Estimates, from a fitted model

For each compound: ML-estimated highest phonon frequency [cm⁻¹]; ML-estimated volume per atom [Å³]; ML-estimated formation enthalpy [eV/atom]; ML-estimated melting point [kelvins]
Eu$_{2}$MnCoO$_{6}$ 623, 11.21, -2.6, 1700
YbCo$_{2}$Ge$_{2}$ 308, 15.80, -0.55, 1600
cubic Cs$_{3}$P (Pm-3n) 168, 43.2, -0.38, 760
NaGdTe2 159, 32.0, -1.5, 1500
Sr$_{17}$Gd$_{16}$Zn$_{8}$Pt$_{4}$O$_{57}$ 676, 13.87, -2.9, 2000
Ca$_{0.2}$Sr$_{0.8}$ReH$_{9}$ 2087, 9.60, -0.22, 670
Sm$_{0.8}$Gd$_{0.2}$ScO$_{3}$ 680, 12.76, -3.9, 2400
cubic InP$_{0.4}$Sb$_{0.6}$ (F-43m) 307, 30.3, -0.21, 920
NiSe$_{0.3}$S$_{1.7}$ 461, 15.86, -0.42, 1100
AgYSe$_{2}$ 198, 24.8, -1.4, 1400
bismuth(I) chloride 180, 30.7, -0.64, 580
Br$_{0.7}$Cl$_{0.3}$ 394, 31.9, -0.11, 240
SrH2CBrO3 3238, 13.20, -1.7, 860
Ti$_{4}$Cu$_{3}$NiO$_{12}$ 756, 10.14, -2.4, 1700
Cs$_{4}$CaMn$_{2}$HgAs$_{4}$ 278, 32.0, -0.66, 1100
Cs$_{2}$LiBe(CN)$_{6}$ 2176, 19.89, -0.20, 560